Estimated by a model fitted to DFT

1. monoclinic ZrO2, sodium atom at an interstitial site next to a nickel interstitial: ML-predicted HSE06 fixed-charge binding energy (q = 0) 0.46 eV
2. zinc-blende GaP, pair made of a Zn-on-Ga substitution and a vanadium interstitial: ML-predicted HSE06 binding energy E_b for E_F at the CBM (positive means attraction) 0.19 eV
3. rhombohedral LaAlO3, B_La-Ni_i complex: ML-predicted HSE06 binding energy (positive if they attract) (between neutral defects) 2.02 eV
4. hexagonal La2O3 (P-3m1), one N atom in place of a host O atom in the first coordination shell of Zn on the La sublattice: ML-predicted HSE06 complex binding energy for total charge +4 2.54 eV
5. wurtzite AlN (P63mc), B on Al's site next to interstitial Ni: surrogate HSE06 binding energy (positive if they attract) (Fermi level at the conduction band's bottom) 0.95 eV
6. hafnon, HfSiO4, Sb at a Si site beside Cu replacing a Si atom: surrogate HSE06 (remark: shallow levels aren't counted) transition level above valence band (+1/0) 1.23 eV
7. rutile SnO2 (P42/mnm), Hf_Sn-Mg_Sn pair: estimated HSE06 stabilization energy of the pair in Hf_Sn(0) + Mg_Sn(-2) → Hf_Sn–Mg_Sn(-2) 0.25 eV
8. zinc-blende GaSb, interstitial iron beside zinc substituting for gallium: ML-HSE06 stabilization energy of the pair in Zn_Ga(-1) + Fe_i(+1) + h⁺ → Zn_Ga–Fe_i(+1) 0.38 eV